The numbers that follow are not calculations or measurements: all are machine-learned estimates of what the specified method would give. Some random noise has been added.

Question: For the interface between Re(0001) and monoclinic tungsten trioxide-type WO3(010) containing 9.0 atoms of F per square nanometre (remark: this method failed a lab check: a work of adhesion's change between two substrates), what is the work of separation (relaxed separated slabs minus the joined interface, per unit area, with the impurity on its preferred side) in estimated r2SCAN+rVV10? Answer: 1.00 J/m².
Within the estimated r2SCAN+rVV10 approximation, the relaxed adhesion energy (work per area to split the interface, minimized over which surface keeps the impurity) for Al(001) on corundum-type Al2O3(0001) with S at an areal density of 8.2 nm^-2 trapped beneath the film (remark: this method failed a lab check: a work of adhesion's change between two substrates) takes the value 0.8 J/m².
With the estimated HSE06 functional, the pair binding energy for the Ta_Si substitutional defect in the first coordination shell of a single N interstitial in Si (Fd-3m) (remark: all defects neutral) works out to 2.9 eV.
System: the Co interstitial as a nearest neighbour of the Ba-on-Ge substitution in Ge (remark: all defects neutral); functional: estimated HSE06; pairwise binding energy: 2.31 eV.
Our estimated HSE06 estimate of the binding energy (cost of moving the two defects far apart, all species neutral) for zinc-blende BAs with the Au_i defect sitting right next to an interstitial C atom is 1.59 eV.
When NbB(111) (CrB structure) covered first with 7.3 atoms of S per square nanometre and then with Zn(0001) (remark: this method has passed no lab check, and failed one on pairs that react) is treated with estimated r2SCAN+rVV10, the relaxed separation energy per unit area is about 0.7 J/m2.
We consider a layer of NiAl(110) on a substrate of Hf-ended orthorhombic perovskite-type SrHfO3(101) with 1.5e14 P atoms per square centimetre sandwiched between them (remark: not checked against measurements), for which the estimated r2SCAN relaxed adhesion energy (work per area to split the interface, minimized over which surface keeps the impurity) is 0.5 J/m².
For one Mg atom in place of a host Si atom at the interface that SiGe(001) forms with LaIr2 (remark: an idealized interface), the minimum segregation energy (interface minus semiconductor interior, at the most favourable site) at the estimated r2SCAN level of theory is about -2.7 eV.
The estimated HSE06 number for the neutral-pair binding energy of a defect pair in SiGe, ordered as zinc blende (the real alloy is random) with Co at a site normally held by Si next to Mn at a site normally held by Si is about 0.42 eV.
This section concerns the MgV complex in silicon after capturing a single Fe interstitial, whose sequential binding energy (energy with which the preformed neutral cluster holds one further neutral interstitial) in estimated HSE06 is 2.3 eV.
The estimated r2SCAN+rVV10 functional places the work of separation (relaxed, with the impurity staying on whichever surface gives the lower energy) for a layer of Ca(001) on a substrate of β-gallia-type Ga2O3(100) with an amount of H equivalent to 0.83 ML sandwiched between them (remark: this method failed a lab check: a work of adhesion's change between two substrates) at 1.6 J/m2.
Next is a single Ag atom replacing Si paired with the S-on-C substitution at nearest-neighbour distance in 4H-SiC, where estimated HSE06 puts the pairing energy (isolated neutral defects minus neutral pair, positive if bound) at 4.0 eV.
